A fitted model's guesses for known or invented materials (not simulated directly)

At the ML-r2SCAN level, AlLa4 (I4/m, tetragonal) shows a states at the Fermi level of 1.1 per eV per atom.

At the ML-r2SCAN level, HfIn5 (Cmmm, orthorhombic) shows a states at the Fermi level of 0.50 per eV per atom.

At the ML-r2SCAN level, MnO2Se2Ti3 (P3m1, trigonal) shows a states at the Fermi level of 0.38 per eV per atom.

At the ML-r2SCAN level, Nd3Ti2ZnCo3P3C3 (P3m1) shows a states at the Fermi level of 0.43 per eV per atom.

According to ML-r2SCAN, Al3Rh4Ti (Pmma, orthorhombic) has a states at the Fermi level of 0.48 per eV per atom.

At the ML-r2SCAN level, Sr3Al2 (P42/mnm) shows a states at the Fermi level of 0.59 per eV per atom.

According to ML-r2SCAN, S8Ta7 (C2, monoclinic) has a states at the Fermi level of 0.21 per eV per atom.

According to ML-r2SCAN+rVV10, Ag4Bi3SnSr2 (P-4m2, tetragonal) has a states at the Fermi level of 0.28 per eV per atom.

According to ML-r2SCAN, Ta6IrAs (Pm-3) has a states at the Fermi level of 0.8 per eV per atom.

According to ML-r2SCAN, B3PPd4Sr2 (P-4m2, tetragonal) has a states at the Fermi level of 0.38 per eV per atom.

According to ML-r2SCAN, CuPdRu2Ti4 (R-3m, rhombohedral) has a states at the Fermi level of 0.8 per eV per atom.

According to ML-r2SCAN, Ag3Cu2Sb2 (Cmmm, orthorhombic) has a states at the Fermi level of 0.28 per eV per atom.